A fitted model's guesses for possibly hypothetical materials (not simulated directly)

Q: What does ML-r²SCAN give for the neutral O vacancy (V_{O}) in Ga₈O₁₅Sn₂ (C2/c, No. 15) (O-rich)?
A: The formation energy is 3.54 eV.

Task: estimate the ML-r²SCAN+rVV10 result for the neutral Br vacancy (V_{Br}) in AtBr₂Rb (R-3m, No. 166) (Br-rich).
Answer: formation energy 1.46 eV